Estimates, from a fitted model

Columns: ML-estimated band gap [electron-volts]; ML-estimated Debye characteristic temperature [kelvins]
BiGeYS4 [P2_1] 1.75 240
TiMg2O3F2 3.96 630
LiIn0.95Sm0.05S2 3.35 280
BrLaO2Ta 1.00 260
Rb0.04Li1.96LaBr5 [Pnma] 5.43 190
Ga4GeC4 1.83 510
Sr2ZnS2Cl2 3.47 280
Cs3Zr2AsSe11 [Cc] 1.57 160